amorphous Hf53Ta32Nb15 oxide / ML-r2SCAN with HSE06's shift (remark: a learned potential made the glass; this method failed a lab check) / predicted Tauc band gap 4.5 eV
melt-quenched amorphous Nb<sub>0.64</sub>Zr<sub>0.36</sub>O<sub>2.32</sub> / ML-r2SCAN with HSE06's shift (remark: a learned potential made the glass; this method failed a lab check) / predicted Tauc band gap 4.3 eV